Please note that all values here are machine-learned estimates of the indicated method's results, not actual calculations or measurements. Some random noise has been added.

At the ML-predicted r2SCAN level, the minimum segregation energy (interface minus semiconductor interior, at the most favourable site) for As at a site normally held by Si at the interface that Si(001) forms with ScNiSi (relaxed from COD 1523283) (remark: an idealized interface) is -0.8 eV.
Using ML-predicted r2SCAN, we find that the minimum segregation energy (interface minus semiconductor interior, at the most favourable site) for an interstitial Pd atom at the interface that Si(111) forms with PdCoO2 (remark: an idealized interface) is -0.98 eV.
The short answer is that the ML-predicted r2SCAN bulk-to-interface segregation energy for the Ag/Ge(111) heterointerface hosting one Fe atom in an interstitial position (remark: an idealized interface) is about -1.47 eV.
The ML-predicted r2SCAN result for the segregation energy per dopant atom of Sn on a host lattice site located at the Si(110)/Pt boundary (remark: an idealized interface) is -0.88 eV.
The entry for the C interstitial at the Ir/SiGe(110) interface (remark: an idealized interface) records the ML-predicted r2SCAN dopant segregation energy (positive if the dopant prefers the semiconductor interior to every interface site) as -3.0 eV.
The ML-predicted r2SCAN number for the dopant segregation energy (positive if the dopant prefers the semiconductor interior to every interface site) of an extra S atom between lattice sites at the plane of contact between amorphous Al2Ti2O7 and Si(001) (remark: an idealized interface; a learned potential made the glass) is about -3.36 eV.
We report the ML-predicted r2SCAN segregation energy (dopant energy at the best interface site minus that inside the semiconductor) for a substitutional N atom where Cd meets Si(110) (remark: an idealized interface) as -2.2 eV.
ML-predicted r2SCAN | the Rh2Ge/SiGe(001) heterointerface hosting Ga on the Si sublattice (remark: an idealized interface) | interfacial segregation energy | about -0.4 eV
